Mo2GaSb7 (P4mm)
functional: ML-DFT-r2SCAN
plasma frequency: 1.3 eV

Y3Sc6Zn2CdBr12 (P4/mmm)
functional: ML-DFT-r2SCAN
plasma frequency: 2.1 eV

La7Y8ZrV24 (R3m)
functional: ML-DFT-r2SCAN
plasma frequency: 1.6 eV

Hf3AuSi3 (I41/amd)
functional: ML-DFT-r2SCAN
plasma frequency: 2.8 eV

HfTiP (Pnma)
functional: ML-DFT-r2SCAN
plasma frequency: 2.9 eV

Y2Si7Ni9 (I4/mmm)
functional: ML-DFT-r2SCAN
plasma energy in r2SCAN: 3.8 eV

Sr2Pt3InSn4 (P-4m2)
functional: ML-DFT-r2SCAN
plasma frequency: 4.8 eV

Au3AlSn3 (R-3)
functional: ML-DFT-r2SCAN
plasma frequency: 4.8 eV

MoIn2Cu2 (R-3m)
functional: ML-DFT-r2SCAN
plasma frequency: 4.8 eV

Y2ZrN3 (Cmm2)
functional: ML-DFT-r2SCAN
plasma frequency: 4.6 eV

CuAgZn (P4/nmm)
functional: ML-DFT-r2SCAN
plasma frequency: 8.6 eV

CaCo4Zn (C2/m)
functional: ML-DFT-r2SCAN
plasma frequency: 4.3 eV

SrCuRh (P4/nmm)
functional: ML-DFT-r2SCAN
plasma frequency: 2.8 eV

Zr9Te6Pd4Rh3 (P21/m)
functional: ML-DFT-r2SCAN
plasma frequency: 1.9 eV

Nd2Co3Ga9 (Cmcm)
functional: ML-DFT-r2SCAN
plasma frequency: 2.6 eV

Sr4MnGa3Ge4Rh4 (P-6m2)
functional: ML-DFT-r2SCAN
plasma frequency: 3.3 eV